Formula & Symmetry & Functional & Reflectance (633 nm) [%] \\
\hline
rhombohedral SmTa$_2$Ti$_2$Ge$_3$B$_2$ & R-3m & ML-r2SCAN meta-GGA & 49 \\
tetragonal SrMgZr$_2$Ga & I-4m2 & ML-r2SCAN meta-GGA & 54 \\
tetragonal YZrCu$_2$ & P4/mmm & ML-r2SCAN meta-GGA & 49 \\
hexagonal La$_3$ScP$_5$ & P6$_3$/mcm & ML-r2SCAN meta-GGA & 40 \\
rhombohedral Y$_2$Sc$_4$GaSi$_3$ & R-3m & ML-r2SCAN meta-GGA & 50 \\
orthorhombic Y$_3$Ti$_2$InAg$_2$W$_2$ & Cmcm & ML-r2SCAN meta-GGA & 54 \\
hexagonal YLiGe & P6$_3$mc & ML-r2SCAN meta-GGA & 53 \\
tetragonal V$_2$Ti & P4/nmm & ML-r2SCAN meta-GGA & 53 \\
tetragonal La$_3$In$_4$CoTe$_3$Mo & P4/mmm & ML-r2SCAN meta-GGA & 43 \\
rhombohedral YNi$_3$Al$_9$ & R32 & ML-r2SCAN meta-GGA & 51 \\
orthorhombic Ba$_3$Ti$_2$Ga$_3$ & Cmcm & ML-r2SCAN meta-GGA & 49 \\
tetragonal NiGa$_4$N$_5$ & P-4m2 & ML-r2SCAN meta-GGA & 20 \\
Hf2Al2Sb3Pt4 & P-6 & ML-r2SCAN meta-GGA & 50 \\
orthorhombic Nd$_2$Pd$_3$Ge$_5$ & Ibam & ML-r2SCAN meta-GGA & 54 \\
half-Heusler yttrium platinum bismuth & - & ML-r2SCAN meta-GGA & 50 \\
Sr4Zn3Si & P4/mmm & ML-r2SCAN meta-GGA & 58 \\